Properties predicted by machine learning (not calculations)

| Formula | Space group | System | Theory | Remark | Formation energy of the defect with the Fermi level at mid-gap, under growth conditions that favour it [eV] |
|---|---|---|---|---|---|
| TlDySe2 (thallium dysprosium selenide) | R-3m | Cu interstitial (Cu_i) | an ML model of the study of a defect (r²SCAN+rVV10, against HSE06's band edges) | further charges may be stable | 1.33 |